Predictions of a model fitted to DFT for possibly hypothetical materials (not simulated directly):

PdCuAg₂ [P4/mmm]
functional: ML-DFT-r2SCAN
bulk elastic modulus: 135 GPa

Rb₃AcSc₂Te₆ [C2/m]
functional: ML-DFT (LDA)
bulk elastic modulus: 33.0 GPa

Tm5Te8 [C2/m]
functional: ML-r2SCAN+rVV10
bulk elastic modulus: 35.2 GPa

gold(III) phosphate [P4̄m2]
functional: ML-DFT-r2SCAN
bulk elastic modulus: 50.5 GPa

AgCrF4 [I4/mcm]
functional: ML-DFT-r2SCAN
bulk elastic modulus: 76 GPa

NaSr₆MoAs₁₉O₃₉ [Cmmm]
functional: ML-DFT-r2SCAN
bulk elastic modulus: 39.0 GPa

NbZnSi [P4̄m2]
functional: ML-DFT-r2SCAN
bulk elastic modulus: 155 GPa

Nb₄Zn₄Ru₃Rh₃ [P1̄]
functional: ML-DFT-r2SCAN
bulk elastic modulus: 208 GPa